Machine-learning estimates for known or invented materials:

Compound	Space group	Case	Theory	Result
tetragonal Fe₈Ni₂₃V	P4/mmm	(111) surface plane	ML-RPBE	RPBE-calculated nitrogen adsorption energy ΔE_N* -0.48 eV
monoclinic Ru₃Hf₂Y₂	C2/m	(111̄) surface plane	ML-r²SCAN	E_ads(H) from r2SCAN -1.01 eV
rhombohedral Bi₈AuPd₃	R3̄	(0001) surface plane	an ML model of the study of adsorption in HSE06 (starting from r2SCAN's structures)	HSE06 adsorption energy of S 0.09 eV
MgPd2In6	I4122	(110) surface	ML-r²SCAN	r2SCAN Ead(CO) -0.70 eV
Ba7Y3O2	I4/mmm	(001) surface	ML-r²SCAN	E_ads(H) from r2SCAN -0.86 eV
Mn3Ga	Pmmm	(110) surface	an ML model of the study of adsorption in HSE06+D4 (starting from r2SCAN's structures)	oxygen adsorption energy E_ads at the HSE06-D4 level -1.06 eV
triclinic CaSi₂Sb	P1̄	(001) surface plane	an ML model of the study of adsorption in HSE06+D4 (starting from r2SCAN's structures)	hydrogen adsorption energy E_ads at the HSE06-D4 level -0.03 eV
tetragonal Ta₃Ge₂	P4/mbm	(211) surface plane	ML-RPBE	RPBE-calculated hydrogen adsorption energy ΔE_H* -0.90 eV